| compound | space group | theory | result |
|---|---|---|---|
| Tl2S | P63/mmc | ML-r²SCAN and r²SCAN+rVV10 | high-frequency dielectric constant 12 |
| Na2AgB6AsS5 | P1 | ML-DFT-r2SCAN | clamped-ion permittivity ε_∞ computed with the r2SCAN functional 5.7 |
| Sr4Nd4Zr3Sn3O22 | P21212 | ML-DFT-HSE06 | high-frequency dielectric constant 3.9 |
| Bi3Sb4Se3S4I4F3 | P-1 | ML-DFT-r2SCAN | clamped-ion permittivity ε_∞ computed with the r2SCAN functional 9 |
| SrTiF6 | P2/c | ML-r²SCAN and HSE06 | high-frequency dielectric constant 2.4 |
| Te3O5 | P-1 | ML-HSE06, on the structure from r²SCAN+U | high-frequency dielectric constant (HSE06) 4.7 |
| Mg2HfZrO6 | R3 | ML-DFT-HSE06 | high-frequency dielectric constant 3.7 |
| Y2CoAlO6 | P21/c | ML-DFT-HSE06 | high-frequency dielectric constant 4.5 |
| SrMn2O4 | P21/m | ML-HSE06, on the structure from r²SCAN+U | high-frequency dielectric constant 4.2 |
| Cs3Sr2CaF9 | P-3m1 | ML-r²SCAN and HSE06 | high-frequency dielectric constant 2.1 |
| Cu4Si3I9Br | R3 | ML-DFT-HSE06 | high-frequency dielectric constant 4.6 |
| MgVSiO5 | P1 | ML-HSE06, on the structure from r²SCAN+U | high-frequency dielectric constant 3.7 |
| LaBiO3 | R-3 | ML-DFT-HSE06 | high-frequency dielectric constant 4.5 |
| BaV4O9 | P4/n | ML-DFT-r2SCAN | high-frequency dielectric constant 3.9 |
| BiCuF6 | R-3 | ML-DFT-HSE06 | high-frequency dielectric constant 3.9 |
| CaBi2CO6 | R3 | ML-DFT-r2SCAN | high-frequency dielectric constant 4.8 |
| KCuO3 | Pnma | ML-DFT-r2SCAN | high-frequency dielectric constant 3.9 |
| Mn3AsCl3 | Pm-3m | ML-r²SCAN and r²SCAN+rVV10 | high-frequency dielectric constant 5.7 |
| ZnGa2SnP4 | P-42m | ML-DFT-r2SCAN | clamped-ion permittivity ε_∞ computed with the r2SCAN functional 10 |
| Rb6HgS4 | P63mc | ML-DFT-r2SCAN | clamped-ion permittivity ε_∞ computed with the r2SCAN functional 3.6 |
| Ca2Ti2O7(O2) | C2/c | ML-DFT-HSE06 | high-frequency dielectric constant 3.1 |
| B4AlSb5 | R3m | ML-r²SCAN and r²SCAN+rVV10 | high-frequency dielectric constant 12 |
| BaMg2(AsO4)2 | P-3 | ML-DFT-r2SCAN | clamped-ion permittivity ε_∞ computed with the r2SCAN functional 2.5 |
| K2BeSnO4 | I-4 | ML-DFT-HSE06 | high-frequency dielectric constant 2.9 |